Machine-learned estimates follow: all values approximate what the named method would give, and none is a calculation or measurement. Some random noise has been added.

The short answer is that the ML-predicted r2SCAN+rVV10 work of separation after relaxation for the Rh (111)/TiSi (110) junction incorporating nitrogen impurities at 1.3e15 cm⁻² (remark: this method has passed no lab check, and failed one on pairs that react) is 3.10 J/m².
The ML-predicted HSE06 hybrid DFT number for the association energy (positive means attraction) for neutral defects of the Li$_{i}$-N$_{As}$ complex in B3 aluminum arsenide is about 0.6 eV.
For the Rh (111)-on-SrHfO3 (001) interface carrying manganese at a coverage of 0.67 ML (remark: not checked against measurements), the separation energy per unit area (after relaxation, impurity kept on the side that minimizes the energy) at the ML-predicted r2SCAN meta-GGA level of theory is 1.7 J/m².
Based on ML-predicted r2SCAN meta-GGA, the interfacial segregation energy (energy at the preferred interface site, taking the semiconductor interior as zero) for the WGe2 (MoSi2 type)/Si (110) heterointerface hosting a single aluminum interstitial (remark: an idealized interface) is estimated at about -3.3 eV.
With the ML-predicted r2SCAN+rVV10 functional, the relaxed interfacial work of separation for the Pd (111)/MoC (10-10) boundary decorated with an amount of nitrogen equivalent to 0.83 ML (remark: this method has passed no lab check, and failed one on pairs that react) works out to 1.47 J/m².
ML-predicted r2SCAN+rVV10 predicts the relaxed film-substrate work of separation for the Mo (110)/La2SiO5 (100) boundary decorated with 7.6 atoms/nm² of boron (remark: this method failed a lab check: a work of adhesion's change between two substrates) to be 1.4 J/m².
As for the Ni (111)/HfSiO4 (100) interface with 2.6 manganese atoms per square nanometre (remark: not checked against measurements), the relaxed work of separation with ML-predicted r2SCAN meta-GGA comes out at about 0.7 J/m².
Modelling the Hf_i defect at the interface of amorphous Dy2O3 on SiGe (100) (remark: an idealized interface; a learned potential made the glass) with ML-predicted r2SCAN meta-GGA, one finds that the dopant segregation energy is -6.8 eV.
